Please note that all values here are machine-learned estimates of the indicated method's results, not actual calculations or measurements. Some random noise has been added.

Next is the Ru(0001)/corundum-type In2O3(0001) stack with Cl at a coverage of 0.69 ML between the layers (remark: this method failed a lab check: a work of adhesion's change between two substrates), where estimated r2SCAN+rVV10 puts the work of separation after relaxation at 0.8 J/m².
Entry for a defect pair in SiGe with Ta on the Ge sublattice next to Be at a site normally held by Ge: estimated HSE06 neutral binding energy (referenced to the two isolated neutral defects, positive if pairing is favoured) = about 0.7 eV.
Entry for the first-neighbour pair formed by Se on the As sublattice and the Au_i defect in zinc-blende AlAs: estimated HSE06 defect-pair binding energy (all species neutral, positive for attraction) = 1.2 eV.
Our estimated HSE06 estimate of the pair binding energy for a pair of adjacent defects in SiGe comprising Zn at an interstitial site and Hf occupying one Si site (remark: all defects neutral) is about 2.4 eV.
The table lists the estimated HSE06 pairing energy (isolated neutral defects minus neutral pair, positive if bound) for an extra N atom between lattice sites next to substitutional Zn on the Si site in SiGe, ordered as zinc blende (the real alloy is random) as 1.25 eV.
For reference, the estimated r2SCAN minimum segregation energy (interface minus semiconductor interior, at the most favourable site) for interstitial Cr where Ni3Ge (Cu3Au type) meets Si(110) (remark: an idealized interface) is -2.14 eV.
The estimated HSE06 data give the binding energy (cost of moving the two defects far apart, all species neutral) for the Sr_Si substitutional defect next to an interstitial Mo atom in silicon as 2.6 eV.
Next is one Sn atom in place of a host Si atom sitting between the PdGa film and the Si(111) surface (remark: an idealized interface), where estimated r2SCAN puts the interface segregation energy (referenced to the dopant inside the semiconductor, negative if the best interface site attracts it) at about -0.7 eV.
Property: pair dissociation energy (energy needed to split the neutral pair into isolated neutral defects); system: Cu at a site normally held by Sn next to a vacancy left by a missing O atom in SnO (P4/nmm); estimated HSE06 value: 1.5 eV.
Question: For interstitial Ag at the buried interface of Ti5Ge3-covered SiGe(110) (remark: an idealized interface), what is the segregation energy (dopant energy at the best interface site minus that inside the semiconductor) in estimated r2SCAN? Answer: -1.3 eV.
The estimated HSE06 prediction for the association energy (energy released on pairing, with all species neutral) of a complex of a single Br atom replacing Si and one Li atom in place of a host Ge atom at nearest-neighbour separation in SiGe is 2.99 eV.
